All results below come from a machine-learned surrogate that estimates what the named method would give; none is a calculation or measurement. Some random noise has been added.

The table lists the estimated DFT-HSE06 E$_b$ (positive means attraction) for neutral pair from neutral constituents for F incorporated on the O sublattice paired with Fe at an interstitial site in cuprite Cu$_2$O as 1.67 eV.
What does estimated DFT-HSE06 give for the binding energy (positive if they attract) (between neutral defects) of interstitial Mo next to interstitial Zn in theta-Al2O3 (C2/m)? 0.61 eV.
The relaxed adhesion energy (work per area to split the interface, minimized over which surface keeps the impurity) obtained with estimated DFT-r2SCAN for a film of Ce(001) on Ta2C(01-12) with Cl at an areal density of 13.3 nm^-2 at the interface (remark: not checked against measurements) is 0.5 J/m².
The estimated DFT-r2SCAN functional places the solute segregation energy (energy with the dopant at its preferred interface site less that with it in the semiconductor) for one Se atom in place of a host Si atom in the interfacial region of TiSe/Si(001) (remark: an idealized interface) at about -2.6 eV.
According to estimated DFT-HSE06, the total cluster binding energy for a vacancy decorated with three B and one Sn on adjacent substitutional sites in diamond cubic Si (Fd-3m) (remark: all defects neutral) equals about 2.59 eV.
System: the Zn_Al-Nbᵢ associate in wurtzite aluminum nitride (P6₃mc); functional: estimated DFT-HSE06; binding energy (positive if they attract) (between neutral defects): 5.8 eV.
If estimated DFT-r2SCAN is used for Sb(0001) bonded to MoO2(010) with 1.9e14 atoms/cm² of B in between (remark: not checked against measurements), the resulting work of separation is about 0.2 J/m².
With exchange and correlation described by estimated DFT-r2SCAN, the segregation energy per dopant atom for substitutional Te on the Si site at the buried interface of TiGe2 (C54)-covered Si(111) (remark: an idealized interface) is -1.3 eV.
Here the binding energy of the added interstitial for interstitial Ru bound to the vacancy-centred MgV cluster in diamond-cubic Ge (Fd-3m) (remark: all defects neutral) is given by estimated DFT-HSE06 as 2.49 eV.
